crystal & space group & case & theory & remark & trap level Et − Ev (+/0) [eV] \\
\hline
CsRbTe & Pnma & La on Rb's site & ML-r2SCAN+rVV10 with HSE06 band edges & further charges may be stable & 2.73 \\